Estimates from a network trained on simulations for known or invented materials (not simulated directly)

ML-r2SCAN+rVV10 gives Fm-3m CsF(100) on R-3 Ba2BiSbO6(11-20) (remark: this method failed a lab check) a work of separation of 0.44 J/m².
ML-r2SCAN+rVV10 predicts that Pm-3n V3Sb(111) on Fm-3m MgS(100) (remark: this method failed a lab check) has a work of separation of 1.67 J/m².
ML-r2SCAN+rVV10 gives hexagonal PtSn(10-10) with a monoclinic Ga2Se3(010) overlayer (remark: this method failed a lab check) a work of separation of 0.88 J/m².
ML-r2SCAN+rVV10 predicts that orthorhombic InBr(010) with a hexagonal WC(11-20) overlayer (remark: this method failed a lab check) has a work of separation of 1.34 J/m².
ML-r2SCAN+rVV10 gives Aea2 Si2CN4(100) on P42/nmc ZrO2(100) (remark: this method failed a lab check) a work of separation of 1.88 J/m².
ML-r2SCAN+rVV10 predicts that orthorhombic CoB(001) with a hcp Tl(10-10) overlayer (remark: this method failed a lab check) has a work of separation of 1.99 J/m².
ML-r2SCAN+rVV10 gives orthorhombic BaZnOS(110) with a cubic CaS(100) overlayer (remark: this method failed a lab check) a work of separation of 0.94 J/m².
ML-r2SCAN+rVV10 predicts that rhombohedral RbLaO2(0001) with an orthorhombic BaCu2Se2(001) overlayer, lattice match 3 (remark: this method failed a lab check) has a work of separation of 0.36 J/m².
ML-r2SCAN+rVV10 gives cubic TiN(100) with a hexagonal MoS2(0001) overlayer (remark: this method failed a lab check) a work of separation of 0.81 J/m².
ML-r2SCAN+rVV10 predicts that tetragonal Sr4P2O(001) with a hexagonal InGaO3(11-20) overlayer (remark: this method failed a lab check) has a work of separation of 1.77 J/m².
ML-r2SCAN+rVV10 predicts that tetragonal Mo2B(001) with a cubic ZnGa2O4(100) overlayer, lattice match 3 (remark: this method failed a lab check) has a work of separation of 3.67 J/m².
ML-r2SCAN+rVV10 predicts that pyrochlore La2Zr2O7(110) with a cubic LaAlO3(110) overlayer (remark: this method failed a lab check) has a work of separation of 1.13 J/m².